Neural-network predictions for real and hypothetical materials:

ML-r2SCAN+rVV10 run on amorphous TiO2/Al2O3-doped MgO (19 mol% TiO2 and 5.8 mol% Al2O3) (remark: a learned potential made the glass) finished: Young's modulus = 125 GPa